Estimates from a network trained on simulations for possibly hypothetical materials:

With ML-r²SCAN, we obtain for monoclinic GaIn$_{3}$Zn$_{2}$Si$_{2}$N$_{8}$ (No. 5) (remark: without LO-TO splitting) a maximum zone-center phonon frequency (no LO-TO splitting) of 822 cm^-1.